Estimates, from a fitted model

# ML-estimated band gap [eV]; ML-estimated formation energy [eV/atom]
As₃Se₂NO₁₁ 4.24, -1.1
Cd₀.₀₁Ga₀.₉₉P₀.₉₉Se₀.₀₁ 2.28, -0.51
Sm(InS₂)₃ 1.11, -1.1
GaI₃Cl₆ 2.18, -0.67
CrGeS₃ (space group R3̄, No. 148) 1.38, -0.69
LiCr9PbO15 2.37, -2.2
H₁₀InC₆Cl 3.95, -0.10
CsCuZr₀.₉₄Hf₀.₀₆S₃ 1.40, -1.5
Cs₂Zn(GeSe₃)₂ 2.21, -0.8
Dy3AlSe6 2.20, -1.8
HoBr₂.₈₅Cl₀.₁₅ 4.90, -2.2
Sr0.9Ba2.1SbN 1.11, -1.0
Cs₂TaCuSe₄ 2.35, -1.1
Cd₃P₂CO₁₀ 5.07, -2.0
SmAl₂Cu₅Se₇ 1.78, -0.8
ErCuOS 2.88, -2.3